Compound, Symmetry, Case, Theory, Remark, Result
Co2 Dy3 Ge4, "C2/m, no. 12", -, ML-r²SCAN, -, bulk resistivity at room temperature 71 uOhm cm
cubic MgRh₂O₄(111)/PbFCl-type BaHBr(001), -, -, ML-r2SCAN+rVV10 with HSE06 band edges, -, valence band offset of MgRh₂O₄ with respect to BaHBr 0.55 eV
ZnAg2RuO4, Ccce, "Cl on O's site, in the growth that favours it most", ML-r2SCAN with HSE06 band edges, further charges may be stable, formation energy with the Fermi level at midgap 2.11 eV
orthorhombic SrZrO₃(010)/α-SrTa₂O₆(101) junction, -, -, ML-r2SCAN+rVV10, this method failed a lab check, W_sep 1.97 J/m^2
ML GaS contacted by AuIn₂(111), -, -, ML-r2SCAN+rVV10 with HSE06 band edges, this method failed a lab check, Schottky barrier to the conduction band 0.60 eV
ScGa3SnS7, P21/c, -, ML-r²SCAN, -, effective mass (holes) 2.16 m_0
Al5 Co1 In3 Se10, "C2/m, no. 12", -, ML-r2SCAN+rVV10, -, modulus of rigidity (G) 16.3 GPa
Be1 Mo3 Se4, "P1, no. 1", "selenium vacancy defect (Vac_Se), under the most favorable growth conditions for the defect", ML-r2SCAN with HSE06 band edges, further charges may be stable, formation energy with the Fermi level at midgap 2.34 eV
Hf2 O5 Zn1, "Cmcm, no. 63", "niobium substituting for hafnium (Nb_Hf), under the most favorable growth conditions for the defect", ML-r2SCAN with HSE06 band edges, further charges may be stable, formation energy with the Fermi level at midgap 0.40 eV
Ca5 La6 Pd10 Y4, "P-42m, no. 111", -, ML-HSE06, -, predicted bandgap energy 0.00 eV
scheelite-structured CaWO₄(001)/Os(0001) interface, -, -, ML-r2SCAN+rVV10 with HSE06 band edges, -, Schottky barrier to the conduction band 1.57 eV
monolayer Sb2Te3 on Ta2Se, -, -, ML-r2SCAN+rVV10, -, work of adhesion W_adh for rigid separation 0.31 J/m^2
CaPb2F10, C2, -, ML-r2SCAN+U, -, effective mass (holes) 14.1 m_0
ScRh5Ga4, P4/mmm, (105) surface, ML-r²SCAN, -, work function 4.66 eV
Ru3 Sb1 Sc4 Sr1, "P4/nmm, no. 129", -, ML-r²SCAN, -, predicted bandgap energy 0.00 eV
F4 Tl1 Y1, "Pnma, no. 62", -, ML-r2SCAN+U and HSE06, -, total (electronic + ionic) dielectric constant 16.0
ScTiSbO6, Pnc2, (013) surface, ML-r2SCAN+rVV10, -, ionisation energy 7.41 eV
As1 K2 Te3, "P2₁/c, no. 14", -, ML-r2SCAN+rVV10, -, predicted bandgap energy 0.99 eV
ZnSeTe (6.25% Te)/Si heterojunction (substrate: In₀.₂₅Ga₀.₇₅P(001)), -, -, ML-HSE06 with spin–orbit coupling, this method failed a lab check, conduction band offset of Si with respect to ZnSe₀.₉₃₇₅Te₀.₀₆₂₅ -0.54 eV
As1 Ga1, "P6₃mc, no. 186", gallium interstitial (Gaᵢ), ML-r2SCAN+rVV10 with HSE06 band edges, further charges may be stable, (+/0) thermodynamic transition level above the valence band edge 1.36 eV
YZrCo6B4, P6/mmm, -, ML-PBEsol with spin–orbit coupling, -, bulk resistivity at room temperature 20.6 uOhm cm
Bi24 Pd1 S48 Sb7, "P1, no. 1", (01-1) surface plane, ML-r2SCAN+rVV10, -, surface energy σ 0.35 J/m^2
"Fm-3m Co2FeAl(111) on F-43m InP(111)A, fit 3", -, -, ML-r2SCAN+rVV10, this method failed a lab check, W_sep 3.30 J/m^2
F3 Lu1, "Pm-3m, no. 221", "(110) surface plane, from the bulk band edges", ML-r²SCAN, -, ionisation energy 10.59 eV